Neural-network predictions for materials that may not exist (not calculations)

With an ML model of a dielectric-dependent hybrid+SOC, we obtain for the Sr0.5Pb0.5TiO3–sodium antimonate heterointerface on a (001) BaSn0.5Ti0.5O3 substrate (remark: this method failed a lab check) a ΔEc (NaSbO3 relative to Sr0.5Pb0.5TiO3) of -1.49 eV.

Calculations on PbZr0.75Ge0.25O3/YInO3 on SrZr0.25Sn0.75O3(001) with an ML model of a dielectric-dependent hybrid+SOC (remark: this method failed a lab check) yield a ΔEc (YInO3 relative to PbZr0.75Ge0.25O3) of 0.83 eV.

With an ML model of a dielectric-dependent hybrid+SOC, we obtain for the SrZr0.25Ti0.75O3–calcium zirconate heterointerface on a (001) Ba0.5Sr0.5TiO3 substrate (remark: this method failed a lab check) a ΔEc (CaZrO3 relative to SrZr0.25Ti0.75O3) of 2.04 eV.

With an ML model of a dielectric-dependent hybrid+SOC, we obtain for the Ba0.5Sr0.5TiO3–bismuth scandate heterointerface on a (001) Sr0.5Pb0.5SnO3 substrate (remark: this method failed a lab check) a ΔEc (BiScO3 relative to Ba0.5Sr0.5TiO3) of 0.76 eV.

With an ML model of a dielectric-dependent hybrid+SOC, we obtain for the β-Al0.25In0.25Ga1.5O3–β-AlIn0.25Ga0.75O3 heterointerface on a (001) β-Al1.25Ga0.75O3 substrate (remark: this method failed a lab check) a ΔEc (β-AlIn0.25Ga0.75O3 relative to β-Al0.25In0.25Ga1.5O3) of 0.58 eV.

Calculations on the La0.5Y0.5ScO3–lead hafnate heterointerface on a (001) Sr0.5Ca0.5SnO3 substrate with an ML model of a dielectric-dependent hybrid+SOC (remark: this method failed a lab check) yield a ΔEc (PbHfO3 relative to La0.5Y0.5ScO3) of -2.28 eV.

Calculations on the LaSc0.75In0.25O3–SrZr0.25Hf0.75O3 heterointerface on a (001) SrTiO3 substrate with an ML model of a dielectric-dependent hybrid+SOC (remark: this method failed a lab check) yield a ΔEc (SrZr0.25Hf0.75O3 relative to LaSc0.75In0.25O3) of -0.83 eV.

Calculations on the β-AlIn0.25Ga0.75O3–β-AlIn0.5Ga0.5O3 heterointerface on a (001) β-Ga2O3 substrate with an ML model of a dielectric-dependent hybrid+SOC (remark: this method failed a lab check) yield a ΔEc (β-AlIn0.5Ga0.5O3 relative to β-AlIn0.25Ga0.75O3) of -0.40 eV.

With an ML model of a dielectric-dependent hybrid+SOC, we obtain for the β-(Al0.625Ga0.375)2O3–β-Al1.25In0.25Ga0.5O3 heterointerface on a (001) β-Al0.25Ga1.75O3 substrate (remark: this method failed a lab check) a ΔEc (β-Al1.25In0.25Ga0.5O3 relative to β-Al1.25Ga0.75O3) of -0.46 eV.

Calculations on the Ba0.5Sr0.5Sn0.25Ge0.75O3–barium titanate heterointerface on a (001) SrTiO3 substrate with an ML model of a dielectric-dependent hybrid+SOC (remark: this method failed a lab check) yield a ΔEc (BaTiO3 relative to Ba0.5Sr0.5Sn0.25Ge0.75O3) of 1.37 eV.

With an ML model of a dielectric-dependent hybrid+SOC, we obtain for the lead titanate–BaTi0.75Ge0.25O3 heterointerface on a (001) KTaO3 substrate (remark: this method failed a lab check) a ΔEc (BaTi0.75Ge0.25O3 relative to PbTiO3) of -0.01 eV.

Calculations on the Ba0.5Pb0.5TiO3–KTa0.25Nb0.75O3 heterointerface on a (001) SrTiO3 substrate with an ML model of a dielectric-dependent hybrid+SOC (remark: this method failed a lab check) yield a ΔEc (KTa0.25Nb0.75O3 relative to Ba0.5Pb0.5TiO3) of -0.44 eV.

Calculations on the K0.5Ag0.5NbO3–potassium tantalate heterointerface on a (001) LaAl0.25In0.75O3 substrate with an ML model of a dielectric-dependent hybrid+SOC (remark: this method failed a lab check) yield a ΔEc (KTaO3 relative to K0.5Ag0.5NbO3) of 0.59 eV.

With an ML model of a dielectric-dependent hybrid+SOC, we obtain for BaZr0.75Ti0.25O3/PbTiO3 on SrTiO3(001) (remark: this method failed a lab check) a ΔEc (PbTiO3 relative to BaZr0.75Ti0.25O3) of -0.67 eV.

With an ML model of a dielectric-dependent hybrid+SOC, we obtain for Ba0.5Pb0.5TiO3/Sr0.5Pb0.5SnO3 on BaTiO3(001) (remark: this method failed a lab check) a ΔEc (Sr0.5Pb0.5SnO3 relative to Ba0.5Pb0.5TiO3) of 0.44 eV.

Calculations on the β-Al0.75In0.25GaO3–β-(Al0.625Ga0.375)2O3 heterointerface on a (001) β-Ga2O3 substrate with an ML model of a dielectric-dependent hybrid+SOC (remark: this method failed a lab check) yield a ΔEc (β-Al1.25Ga0.75O3 relative to β-Al0.75In0.25GaO3) of 0.65 eV.

Calculations on BiAl0.25Lu0.75O3/PbHf0.5Ti0.5O3 on SrHf0.25Ti0.75O3(001) with an ML model of a dielectric-dependent hybrid+SOC (remark: this method failed a lab check) yield a ΔEc (PbHf0.5Ti0.5O3 relative to BiAl0.25Lu0.75O3) of -0.34 eV.

With an ML model of a dielectric-dependent hybrid+SOC, we obtain for the calcium hafnate–PbHf0.25Sn0.75O3 heterointerface on a (001) Ba0.5Sr0.5TiO3 substrate (remark: this method failed a lab check) a ΔEc (PbHf0.25Sn0.75O3 relative to CaHfO3) of -2.48 eV.

Calculations on the β-(Al0.25Ga0.75)2O3–β-Al1.25In0.25Ga0.5O3 heterointerface on a (−201) β-Ga2O3 substrate with an ML model of a dielectric-dependent hybrid+SOC (remark: this method failed a lab check) yield a ΔEc (β-Al1.25In0.25Ga0.5O3 relative to β-Al0.5Ga1.5O3) of 0.45 eV.

With an ML model of a dielectric-dependent hybrid+SOC, we obtain for Na0.5Ag0.5TaO3/KTa0.5Nb0.5O3 on SrSnO3(001) (remark: this method failed a lab check) a ΔEc (KTa0.5Nb0.5O3 relative to Na0.5Ag0.5TaO3) of -0.62 eV.

With an ML model of a dielectric-dependent hybrid+SOC, we obtain for the Sr0.5Pb0.5TiO3–Ba0.5Sr0.5TiO3 heterointerface on a (001) SrSnO3 substrate (remark: this method failed a lab check) a ΔEc (Ba0.5Sr0.5TiO3 relative to Sr0.5Pb0.5TiO3) of -0.05 eV.

Calculations on the β-Al0.25In0.5Ga1.25O3–β-(Al0.125Ga0.875)2O3 heterointerface on a (001) β-Al0.25In0.25Ga1.5O3 substrate with an ML model of a dielectric-dependent hybrid+SOC (remark: this method failed a lab check) yield a ΔEc (β-Al0.25Ga1.75O3 relative to β-Al0.25In0.5Ga1.25O3) of 0.30 eV.

Calculations on the β-Al0.75In0.25GaO3–β-Al0.75In0.5Ga0.75O3 heterointerface on a (010) β-Al1.5Ga0.5O3 substrate with an ML model of a dielectric-dependent hybrid+SOC (remark: this method failed a lab check) yield a ΔEc (β-Al0.75In0.5Ga0.75O3 relative to β-Al0.75In0.25GaO3) of -0.65 eV.

With an ML model of a dielectric-dependent hybrid+SOC, we obtain for La0.5Y0.5Al0.5In0.5O3/BiAl0.25Sc0.75O3 on LSAT(001) (remark: this method failed a lab check) a ΔEc (BiAl0.25Sc0.75O3 relative to La0.5Y0.5Al0.5In0.5O3) of -1.89 eV.

Calculations on the Ba0.5Sr0.5HfO3–KNb0.25Sb0.75O3 heterointerface on a (001) LaScO3 substrate with an ML model of a dielectric-dependent hybrid+SOC (remark: this method failed a lab check) yield a ΔEc (KNb0.25Sb0.75O3 relative to Ba0.5Sr0.5HfO3) of -3.29 eV.

Calculations on the Ba0.5Sr0.5ZrO3–strontium zirconate heterointerface on a (001) LaScO3 substrate with an ML model of a dielectric-dependent hybrid+SOC (remark: this method failed a lab check) yield a ΔEc (SrZrO3 relative to Ba0.5Sr0.5ZrO3) of 0.30 eV.

Calculations on the lead zirconate–potassium tantalate heterointerface on a (001) PbSnO3 substrate with an ML model of a dielectric-dependent hybrid+SOC (remark: this method failed a lab check) yield a ΔEc (KTaO3 relative to PbZrO3) of -0.62 eV.

With an ML model of a dielectric-dependent hybrid+SOC, we obtain for β-Al1.25In0.5Ga0.25O3/β-Al1.25In0.25Ga0.5O3 on β-AlGaO3(010) (remark: this method failed a lab check) a ΔEc (β-Al1.25In0.25Ga0.5O3 relative to β-Al1.25In0.5Ga0.25O3) of 0.43 eV.

With an ML model of a dielectric-dependent hybrid+SOC, we obtain for the KTa0.5Nb0.5O3–strontium stannate heterointerface on a (001) SrZr0.25Ti0.75O3 substrate (remark: this method failed a lab check) a ΔEc (SrSnO3 relative to KTa0.5Nb0.5O3) of 0.68 eV.

With an ML model of a dielectric-dependent hybrid+SOC, we obtain for the Sr0.5Ca0.5SnO3–lead metastannate heterointerface on a (001) Sr0.5Ca0.5HfO3 substrate (remark: this method failed a lab check) a ΔEc (PbSnO3 relative to Sr0.5Ca0.5SnO3) of -0.14 eV.

With an ML model of a dielectric-dependent hybrid+SOC, we obtain for CaZr0.25Hf0.75O3/LaScO3 on La0.5Bi0.5Al0.5Sc0.5O3(001) (remark: this method failed a lab check) a ΔEc (LaScO3 relative to CaZr0.25Hf0.75O3) of 0.26 eV.

With an ML model of a dielectric-dependent hybrid+SOC, we obtain for the La0.5Bi0.5ScO3–La0.5Bi0.5GaO3 heterointerface on a (001) BiAl0.5Y0.5O3 substrate (remark: this method failed a lab check) a ΔEc (La0.5Bi0.5GaO3 relative to La0.5Bi0.5ScO3) of 0.10 eV.